These calculated values have been blurred a little, so none is exact

## InGaZnO4 [P2/m], Zn occupying one Ga site and a vacancy left by a missing In atom on neighbouring sites, an ordered alloy
approximate HSE06 results
remark: the host may rearrange around Zn_Ga–v_In(-1); Zn_Ga–v_In can rearrange into a lower defect
binding energy at E_F = mid-gap: 0.14 eV

## CuAu-I ordered InGaAs2 [P-4m2], complex of S in place of one As atom and a V_Ga vacancy, an ordered alloy
approximate HSE06 results
remark: v_Ga can rearrange into a lower defect
fixed-charge binding energy for S_As(+1) + v_Ga(-2) → S_As–v_Ga(-1): 1.28 eV

## monoclinic HfO2, In on Hf's site next to Sr on Hf's site
approximate HSE06 results
remark: the host may rearrange around In_Hf–Sr_Hf(-1); the host may rearrange around Sr_Hf(0)
energy released by the reaction In_Hf(-1) + Sr_Hf(0) → In_Hf–Sr_Hf(-1): 0.96 eV

## hexagonal GaN, C on N's site next to Ge on Ga's site
approximate HSE06 results
binding energy (positive if they attract) (C_N(-1) + Ge_Ga(+1) → C_N–Ge_Ga(0)): 0.65 eV

## monoclinic ZrO2, complex of a F interstitial and interstitial H
approximate HSE06 results
remark: F_i–H_i can rearrange into a lower defect
transition level below conduction band (+1/0): 4.5 eV

## rock-salt MgO, Al on the Mg sublattice in the first coordination shell of substitutional Al on the Mg site
approximate HSE06 results
binding energy for E_F pinned at the conduction band's bottom: -0.48 eV

## ZnS [F-43m], +1 state of the Cu interstitial, zinc-blende
approximate HSE06 results
migration enthalpy (in all three dimensions): 0.37 eV

## w-AlN, B_Al-N_i complex
approximate HSE06 results
pair binding energy at total charge -1: 1.94 eV

## rhombohedral LaAlO3, vacancy on the O sublattice adjacent to N at a site normally held by O
approximate HSE06 results
remark: N_O–v_O(+6) may not be converged
binding energy evaluated at the valence band's top: -0.97 eV

## Hf0.5Zr0.5O2 in hafnia's polar orthorhombic form, with Hf and Zr in alternate (001) planes, Ti at a site normally held by Hf paired with one Al atom in place of a host Hf atom at nearest-neighbour distance
approximate HSE06 results
remark: Al_Hf–Ti_Hf can rearrange into a lower defect
complex binding energy with E_F at the conduction band's bottom: -0.44 eV

## HfSiO4 [I41/amd], vacant O site in the first coordination shell of the O vacancy
approximate HSE06 results
complex binding energy for total charge +1: 0.78 eV

## 4H-SiC, nearest-neighbor pair of Ge replacing a Si atom and an As_Si substitution
approximate HSE06 results
binding energy when E_F lies at the conduction band's bottom: 0.48 eV